Machine-learning estimates, not calculations

1. 4H-SiC, Cl-on-C substitution adjacent to the As-on-C substitution: ML-estimated HSE06 pair binding energy (As_C(+1) + Cl_C(+3) → As_C–Cl_C(+4)) -1.27 eV
2. polar orthorhombic HfO2, complex of arsenic at an oxygen site and lanthanum in place of one hafnium atom: ML-predicted HSE06 binding energy, neutral complex from neutral partners 2.38 eV
3. α-quartz SiO2, Nb atom occupying a Si site next to a N atom at an interstitial site: estimated HSE06 (remark: shallow levels aren't counted) location of ε(0/-1) above the valence band edge 6.23 eV
4. monoclinic ZrO2 (space group P21/c), Nb on Zr's site next to interstitial vanadium (V, which isn't a vacancy): estimated HSE06 hybrid DFT binding energy (positive if they attract) (Nb_Zr(-1) + vanadium_i(-1) → Nb_Zr–vanadium_i(-2)) 0.37 eV